A fitted model's guesses for possibly hypothetical materials (not calculations):

When amorphous Fe86Ti10Ba4 is calculated with ML-r²SCAN (remark: a learned potential made the glass), the mass density ρ_m is 7.00 g/cm^3.
When glassy (ZrO2)0.578(HfO2)0.311(Sc2O3)0.111 is calculated with ML-r2SCAN+rVV10 (remark: a learned potential made the glass), the mass density ρ_m is 6.39 g/cm^3.
We ran ML-r²SCAN on melt-quenched amorphous Co48Fe34B18 (at.%) (remark: a learned potential made the glass) and found that its mass density ρ_m is 7.98 g/cm^3.
We ran ML-r2SCAN+rVV10 on amorphous As38Si35Se27 (remark: a learned potential made the glass) and found that its mass density ρ_m is 3.75 g/cm^3.
When glassy Ga15Ge27Se58 (at.%) is calculated with ML-r2SCAN+rVV10 (remark: a learned potential made the glass), the mass density ρ_m is 4.64 g/cm^3.
We ran ML-r2SCAN+rVV10 on glassy Cu23Ge37S40 (at.%) (remark: a learned potential made the glass) and found that its mass density ρ_m is 4.25 g/cm^3.
We ran ML-r2SCAN+rVV10 on glassy La0.54Zr0.46O0.69N0.69 (remark: a learned potential made the glass) and found that its mass density ρ_m is 5.85 g/cm^3.
When glassy Zr0.33Y0.24Sr0.23La0.2O1.25N0.2 is calculated with ML-r2SCAN+rVV10 (remark: a learned potential made the glass), the mass density ρ_m is 5.25 g/cm^3.
When amorphous Te36Bi27Al25Zr12 oxide is calculated with ML-r2SCAN+rVV10 (remark: a learned potential made the glass), the mass density ρ_m is 5.90 g/cm^3.
We ran ML-r²SCAN on melt-quenched amorphous Fe81Y6B13 (at.%) (remark: a learned potential made the glass) and found that its mass density ρ_m is 7.09 g/cm^3.
We ran ML-r2SCAN+rVV10 on glassy (ZrO2)0.601(Bi2O3)0.156(TiO2)0.243 (remark: a learned potential made the glass) and found that its mass density ρ_m is 6.19 g/cm^3.
When amorphous Ta64Zr32Hf4 oxide is calculated with ML-r2SCAN+rVV10 (remark: a learned potential made the glass), the mass density ρ_m is 7.14 g/cm^3.
When glassy Ga20Sb33Se47 (at.%) is calculated with ML-r2SCAN+rVV10 (remark: a learned potential made the glass), the mass density ρ_m is 5.26 g/cm^3.
We ran ML-r2SCAN+rVV10 on amorphous Si47Na32Sr12Y9 oxide (remark: a learned potential made the glass) and found that its mass density ρ_m is 3.03 g/cm^3.
We ran ML-r2SCAN+rVV10 on amorphous Al85La8Ti7 oxynitride with 32% N (remark: a learned potential made the glass) and found that its mass density ρ_m is 3.58 g/cm^3.
We ran ML-r2SCAN+rVV10 on glassy As49Te21Se30 (at.%) (remark: a learned potential made the glass) and found that its mass density ρ_m is 4.83 g/cm^3.
We ran ML-r2SCAN+rVV10 on glassy (Na2O)0.53(Ta2O5)0.47 (remark: a learned potential made the glass) and found that its mass density ρ_m is 5.79 g/cm^3.
We ran ML-r2SCAN+rVV10 on amorphous Si73B19Al8 oxynitride with 49% N (remark: a learned potential made the glass) and found that its mass density ρ_m is 2.59 g/cm^3.
We ran ML-r2SCAN+rVV10 on glassy (SiO2)0.337(Ga2O3)0.163(ZnO)0.279(SnO2)0.221 (remark: a learned potential made the glass) and found that its mass density ρ_m is 4.62 g/cm^3.
We ran ML-r²SCAN on melt-quenched amorphous Fe73Ni5B22 (at.%) (remark: a learned potential made the glass) and found that its mass density ρ_m is 7.38 g/cm^3.
We ran ML-r²SCAN on amorphous Zr71B13Ta10W6 (remark: a learned potential made the glass) and found that its mass density ρ_m is 7.86 g/cm^3.
When glassy Ag26Ge74 (at.%) is calculated with ML-r2SCAN+rVV10 (remark: a learned potential made the glass), the mass density ρ_m is 6.50 g/cm^3.
When glassy (MgO)0.47(HfO2)0.317(Y2O3)0.093(SiO2)0.12 is calculated with ML-r2SCAN+rVV10 (remark: a learned potential made the glass), the mass density ρ_m is 5.68 g/cm^3.
When glassy Ta2O5–ZrO2 (88.7 mol% Ta2O5, 11.3 mol% ZrO2) is calculated with ML-r2SCAN+rVV10 (remark: a learned potential made the glass), the mass density ρ_m is 7.42 g/cm^3.